These calculated values have been blurred a little, so none is exact

Q: What does approximate HSE06 hybrid DFT give for a Ge(C)-S(C) pair in cubic diamond (C)?
A: The (+2/+1) double donor level above the valence band is 2.5 eV.

Task: estimate the approximate HSE06 hybrid DFT result for a Ca(Al)-Zr(Al) pair in aluminum nitride (AlN).
Answer: (+1/0) donor level above the valence band 0.15 eV

Q: What does approximate HSE06 hybrid DFT give for a V(C)-V(C) pair in 4H-CSi?
A: The (−1/−2) double acceptor level above the valence band is 3.01 eV.